Estimates from a network trained on simulations (not simulated directly):

formula	space group	method	remark	result
melt-quenched amorphous SiO2-Y2O3-TiO2 (molar ratio 73.4:18.3:8.3)	-	ML-r2SCAN	a learned potential made the glass	energy of formation -3.20 eV/atom
SiC(110) (F-43m)/tetragonal BaTe2(112) heterojunction	-	ML-r²SCAN+rVV10 with HSE06 band edges	-	valence band offset Ev(SiC) − Ev(BaTe2) -1.29 eV
SmFeO3 (100) surface	Pnma, orthorhombic	ML-r²SCAN+U	-	surface energy γ 1.36 J/m^2
melt-quenched amorphous Ge43S29Te18Sb10	-	ML-r²SCAN+D3	a learned potential made the glass	energy of formation -0.05 eV/atom